Estimates for ideal, clean interfaces

Crystal & Functional & Remark & Work of separation W$_{sep}$ [J/m2] \\
\hline
Nb(110) with a Ru(10$\bar{1}$0) overlayer & surrogate r2SCAN+rVV10 & - & 5.9 \\
CoAl(110) deposited on CaF$_2$(111) (fluorite structure) & surrogate r2SCAN+rVV10 & this method failed a lab check: a work of adhesion's change between two substrates & 0.38 \\
SrCO$_3$(100) with a NiGe(001) overlayer & surrogate r2SCAN+rVV10 & this method failed a lab check: work of separation & 0.64 \\
TaS$_3$(10$\bar{2}$) with a TaGe$_2$(10$\bar{1}$0) overlayer & surrogate r2SCAN+rVV10 & - & 1.24 \\
TiAl(101) with a PdSi(101) overlayer & surrogate r2SCAN+rVV10 & - & 3.05 \\
B(10$\bar{1}$1) with a Ti$_6$O(0001) overlayer & surrogate r2SCAN+rVV10 & this method failed a lab check: work of separation & 5.64 \\
monoclinic MoO$_2$(010) with a HfC(100) overlayer & surrogate r2SCAN+rVV10 & - & 1.26 \\
PbZrO$_3$(001) with a hexagonal CuAlO$_2$(10$\bar{1}$0) overlayer & surrogate r2SCAN+rVV10 & - & 1.12 \\